Approximate values: calculated results with some random noise added.

For a system consisting of vacancy-mediated Zn diffusion on the Ga sublattice in β-Ga2O3 (q = -4) (remark: The guest and the vacancy have formal charges of one sign, so they may repel, and be kept together only by the definition), the approximate DFT (r2SCAN) upper bound on the migration barrier in the (1 0 0) plane is about 2.37 eV.
What does approximate DFT (r2SCAN) give for the 3D migration energy Em (upper bound) of diffusion of interstitial Cr in α-quartz GeO2 (q = +2, unpaired electrons: 4)? 0.97 eV.
Using approximate DFT (r2SCAN), we find that the 3D migration energy Em (upper bound) for Be migration by the interstitial mechanism in La2O3 (P-3m1, hexagonal, charge +2) (remark: The lowest form's or the saddle's largest moves, in the smaller cell and then in HSE06, add up to over 0.8 Å, so HSE06's value is less sure) is about 2.0 eV.
The 3D migration energy Em (upper bound) obtained with approximate DFT (r2SCAN) for diffusion of interstitial Mg in hexagonal La2O3 (q = +2) (remark: The lowest form's or the saddle's largest moves, in the smaller cell and then in HSE06, add up to over 0.8 Å, so HSE06's value is less sure) is about 2.0 eV.
System: vacancy-mediated N diffusion on the C sublattice in 4H-SiC (q = +2, unpaired electrons: 1); functional: approximate DFT (r2SCAN); 3D migration energy Em (upper bound): about 4.43 eV.
With the approximate DFT (r2SCAN) functional, the upper bound on the migration barrier in the (1 0 0) plane for vacancy-mediated La diffusion on the Zr sublattice in monoclinic ZrO2 (q = -5) works out to about 3.52 eV.
Our approximate DFT (r2SCAN) estimate of the 3D migration energy Em (upper bound) for diffusion of interstitial N in bulk 2H-MoS2 (q = 0, unpaired electrons: 1) is about 2.5 eV.
The value we adopt for the approximate DFT (r2SCAN) 3D migration energy Em (upper bound) of diffusion of interstitial Al in zircon-type HfSiO4 (q = +3) is 2.0 eV.
The approximate DFT (r2SCAN) value of the 3D migration energy Em (upper bound) for diffusion of interstitial Hf in 4H-SiC (q = 0) (remark: The lowest form's or the saddle's largest moves, in the smaller cell and then in HSE06, add up to over 0.8 Å, so HSE06's value is less sure) is about 2.6 eV.
Checked the approximate DFT (r2SCAN) 3D migration energy Em (upper bound) for diffusion of interstitial Co in hexagonal La2O3 (q = 0, unpaired electrons: 1) and got 0.63 eV.
For Al migration by the interstitial mechanism in InGaZnO4 (P2/m, ordered crystalline, charge +3) (remark: r2SCAN's barrier changed by +0.46 eV from the smaller supercell to the larger, so it may not be converged in the cell's size; In r2SCAN a form with the displaced host atom further from the guest, or the host further rearranged, lies up to 0.2 eV below the lowest compact form), the 3D migration energy Em (upper bound) expected from approximate DFT (r2SCAN) is about 3.12 eV.
For Mo migration by the interstitial mechanism in GaN (P63mc, wurtzite, charge +3, unpaired electrons: 3) (remark: If the spin changes on the way, to 1 unpaired electrons, the barrier in r2SCAN could be as low as 1.70 eV; If the spin changes on the way, to 1 unpaired electrons, the barrier in HSE06 could be as low as 1.93 eV), the 3D migration energy Em (upper bound) expected from approximate DFT (r2SCAN) is 2.10 eV.
Evaluating the 3D migration energy Em (upper bound) for diffusion of interstitial Zr in bulk 2H-MoS2 (q = 0) (remark: In r2SCAN a form with the displaced host atom further from the guest, or the host further rearranged, lies up to 0.3 eV below the lowest compact form) with approximate DFT (r2SCAN) gives 2.70 eV.
Estimated 3D migration energy Em (upper bound) for Cl migration by the interstitial mechanism in ZrO2 (P42/nmc, tetragonal, charge +1) (remark: r2SCAN's barrier changed by -1.27 eV from the smaller supercell to the larger, so it may not be converged in the cell's size; With this defect the whole of the smaller supercell can distort from the tetragonal structure, and fall in r2SCAN by 1.2 eV) (approximate DFT (r2SCAN)): 1.85 eV.
